Estimates for ideal, clean interfaces

1. Mg(0001) [P6₃/mmc]/Zr₃Si(100) [P4₂/n] interface: surrogate r2SCAN+rVV10 interface separation energy 2.05 J m⁻²
2. BiGaO₃(100) [Pcca]/BaS(100) [Fm-3m] interface: surrogate r2SCAN+rVV10 interface separation energy 0.84 J m⁻²
3. CsPbF₃(100) [Pm-3m]/ZrO₂(001) [P4₂/nmc] interface: surrogate r2SCAN+rVV10 interface separation energy 0.71 J m⁻²
4. Cu(111) [Fm-3m]/YIr₂(111) [Fd-3m] interface: surrogate r2SCAN+rVV10 interface separation energy 3.08 J m⁻²
5. Cr₃C₂(100) [Pnma]/MnPd(001) [P4/mmm] interface: surrogate r2SCAN+rVV10 interface separation energy 4.55 J m⁻²
6. Pd₃Te₂(010) [Cmcm]/Pd₃Sn(100) [Pm-3m] interface: surrogate r2SCAN+rVV10 interface separation energy 2.84 J m⁻²
7. TiGe₂(010) [Fddd]/As₂Se₃(010) [P2₁/c] interface: surrogate r2SCAN+rVV10 (remark: this method failed a lab check: work of separation) interface separation energy 0.53 J m⁻²
8. YAg(111) [Pm-3m]/Mg(10-11) [P6₃/mmc] interface: surrogate r2SCAN+rVV10 interface separation energy 1.86 J m⁻²
9. Fm-3m Li2Te(110) on Pnma LaGaO3(001): surrogate r2SCAN+rVV10 interface separation energy 0.99 J m⁻²
10. Pm-3m MgAu(110) on P4/mmm NbIr(110): surrogate r2SCAN+rVV10 interface separation energy 3.02 J m⁻²
11. Os(0001) on BeAl2O4(101) (olivine structure): surrogate r2SCAN+rVV10 (remark: this method failed a lab check: a work of adhesion's change between two substrates) work of interfacial separation per unit area 1.39 J m⁻²
12. Sc(0001) on AlN(11−20): surrogate r2SCAN+rVV10 (remark: this method failed its lab check) work of interfacial separation per unit area 2.8 J m⁻²